{"compound": "(100) BiKO6TiV surface", "space_group": "Pma2, #28", "method": "ML-RPBE", "Ead of N using RPBE [eV]": 1.78}
{"compound": "Hf2Mn4Zn3", "space_group": "Pbca", "system": "(001) surface", "method": "ML-RPBE", "Ead of Cl using RPBE [eV]": -2.10}
{"compound": "ZnUP", "space_group": "P213", "system": "(100) surface", "method": "ML-RPBE", "Ead of O using RPBE [eV]": -1.67}
{"compound": "(110) Al2Ca8Si surface", "space_group": "Immm, #71", "method": "an ML model of the study of adsorption in HSE06 (starting from r²SCAN's structures)", "Ead of N using HSE06 [eV]": -1.53}